Machine-learning estimates, not calculations

When tetragonal Sr2TiO4 (001) with a tetragonal ZrS (001) overlayer is calculated with ML-estimated r²SCAN+rVV10 (remark: this method failed a lab check: work of separation), the W_sep is 0.49 J m⁻².
When hexagonal WSe2 (0001) with a tetragonal KN3 (112) overlayer is calculated with ML-estimated r²SCAN+rVV10, the W_sep is 0.27 J m⁻².